# Neural-network predictions for materials that may not exist (not first-principles results)

| Compound | Symmetry | Case | Method | Result |
|---|---|---|---|---|
| chalcopyrite BeSiP2 | - | - | ML-r²SCAN+rVV10 | mean lattice thermal conductivity with one isotope of each element at 300 K by the Boltzmann equation in r2SCAN 137 W/(m K) |
| Ag3Al3Se5S | P-42m | for T = 300 K | ML-r²SCAN | isotopically pure lattice thermal conductivity 0.69 W/(m K) |
| CaMnSiS4 | I-4 | - | ML-r²SCAN+rVV10 | mean lattice thermal conductivity with one isotope of each element at 300 K by the Boltzmann equation in r2SCAN 1.17 W/(m K) |
| Bi4PbSi5O18 | Immm | for T = 300 K | ML-r²SCAN | isotopically pure lattice thermal conductivity 1.66 W/(m K) |